Surrogate-model predictions

tetragonal HgCdTe₂(001) [zincblende (100)]/cubic BaSe(100) interface; ML-predicted r2SCAN+rVV10; work per unit area to separate the interface into two free surfaces: 0.5 J m⁻²